{"compound": "Cu82Y18 metallic glass", "method": "ML-r2SCAN meta-GGA", "remark": "a learned potential made the glass; the modulus is about 15% above a fully relaxed glass's", "Young's modulus [GPa]": 73}
{"compound": "amorphous 62.1HfO2–24.2B2O3–13.7ZrO2 (mol%)", "method": "ML-r2SCAN+rVV10", "remark": "a learned potential made the glass", "Young's modulus [GPa]": 113}
{"compound": "amorphous S16P84", "method": "ML-r2SCAN+rVV10", "remark": "a learned potential made the glass", "Young's modulus [GPa]": 23}
{"compound": "amorphous Ti83N15Si2", "method": "ML-r2SCAN meta-GGA", "remark": "a learned potential made the glass; the modulus is about 15% above a fully relaxed glass's", "Young's modulus [GPa]": 129}
{"compound": "a-C72B24Si4 (2.778 g/cm3)", "method": "ML-r2SCAN+rVV10", "remark": "a learned potential made the glass", "Young's modulus [GPa]": 430}
{"compound": "Co79Mo16Fe5 metallic glass", "method": "ML-r2SCAN meta-GGA", "remark": "a learned potential made the glass; the modulus is about 15% above a fully relaxed glass's", "Young's modulus [GPa]": 167}
{"compound": "a-Si0.6Ti0.16Al0.12Ba0.12O1.635N0.123", "method": "ML-r2SCAN+rVV10", "remark": "a learned potential made the glass", "Young's modulus [GPa]": 73}
{"compound": "amorphous 96.1Al2O3–3.9SiO2 (mol%)", "method": "ML-r2SCAN+rVV10", "remark": "a learned potential made the glass", "Young's modulus [GPa]": 163}
{"compound": "amorphous 58Ga2O3-42Al2O3 (mol%)", "method": "ML-r2SCAN+rVV10", "remark": "a learned potential made the glass", "Young's modulus [GPa]": 132}
{"compound": "amorphous Si52P48 oxide", "method": "ML-r2SCAN+rVV10", "remark": "a learned potential made the glass", "Young's modulus [GPa]": 58}
{"compound": "amorphous Al54Hf26Co18Si2 oxide", "method": "ML-r2SCAN+rVV10", "remark": "a learned potential made the glass", "Young's modulus [GPa]": 145}
{"compound": "amorphous 62.9ZnO–12In2O3–22.9SiO2–2.3Ga2O3 (mol%)", "method": "ML-r2SCAN+rVV10", "remark": "a learned potential made the glass", "Young's modulus [GPa]": 91}